crystal; symmetry; functional; result
Co13Be2; P-1; ML-r²SCAN; Drude plasma energy ħΩ_p 5.33 eV
SnTa2Se4; R-3m; ML-r²SCAN; Drude plasma energy ħΩ_p 3.13 eV
MgScSbSe; R3m; ML-r²SCAN+rVV10; Drude plasma energy ħΩ_p 1.90 eV
V4CoIr5; P4/mmm; ML-r²SCAN; Drude plasma energy ħΩ_p 5.32 eV
Ca2YMg14Ti4V5; P-3; ML-r²SCAN; Drude plasma energy ħΩ_p 1.92 eV
Li3Hf16AgAs6P2; P-3m1; ML-r²SCAN; Drude plasma energy ħΩ_p 2.45 eV
VReGe; P-62m; ML-r²SCAN; Drude plasma energy ħΩ_p 2.27 eV
Fe3CuNiPd3; I4/mmm; ML-r²SCAN; Drude plasma energy ħΩ_p 6.07 eV
Sc3AsSb2; I4/mmm; ML-r²SCAN; Drude plasma energy ħΩ_p 2.59 eV
Ca2La2Al3Pd; P-1; ML-r²SCAN; Drude plasma energy ħΩ_p 2.09 eV
Hf3ON3; Pm-3m; ML-r²SCAN, from the Fermi surface; ⟨ħω_p⟩ 5.23 eV
La7Cu3; P2/m; ML-r²SCAN, from the Fermi surface; ⟨ħω_p⟩ 2.11 eV